Neural-network predictions for known or invented materials (not first-principles results):

Compound  Space group  Functional  Formation enthalpy [eV atom⁻¹]
Rb2Zn13Se14  P-4m2  ML-r²SCAN+rVV10  -0.87